1. SiTe2(PO4)3 (P-1): ML-r²SCAN+U shifted to the HSE06 gap refractive index at a wavelength of 589 nm 1.83
2. strontium vanadium oxide Sr5V3O13 (P6_3/m): ML-r²SCAN shifted to the HSE06 gap refractive index at a wavelength of 589 nm 1.86